| Compound | Symmetry | Method | Result |
|---|---|---|---|
| RbMgSb | P-1 | ML-HSE | estimated direct gap Eg,dir with spin-orbit coupling included 1.6 eV |
| triclinic Ni₁₁As₁₂O₃₆ | P1 | ML-r²SCAN+U | longitudinal wave velocity 5.5 km s⁻¹ |
| rhombohedral Na₂Pb₂Te₃ | R-3m | ML-HSE | estimated E_gap with SO coupling 0.8 eV |
| monoclinic KBS₄O₁₂Br₄ | Cc | ML-r²SCAN | volume 19 Å³/atom |
| hexagonal Ba₂NiSi₃ | P-62m | ML-r²SCAN | ε2 at 5 eV excluding the intraband (Drude) term 7.3 |
| hexagonal Rh₆Ge₂Bi | P-62m | ML-r²SCAN | transverse contraction ratio 0.39 |
| monoclinic Au₅In₂Si | Cm | ML-r²SCAN | VLT (10 nm film) 19 % |
| orthorhombic MgAg₂RuCl₄F₃ | Pmmn | ML-r²SCAN+rVV10 | Pugh's ratio B/G 2.9 |
| monoclinic Co(SeO₃)F | P2₁/c | ML-r²SCAN+U | highest longitudinal-optic mode frequency at the Brillouin zone centre 883 1/cm |
| Mg5NiZn4 | P4/mmm | ML-r²SCAN | ωp,min 6.3 eV |
| tetragonal BaYAlTe₄ | P4/n | ML-r²SCAN | highest polar LO phonon frequency 342 1/cm |
| tetragonal Sr₄Ca₃Sn₉S₄ | I422 | ML-r²SCAN | longitudinal wave velocity 4.0 km s⁻¹ |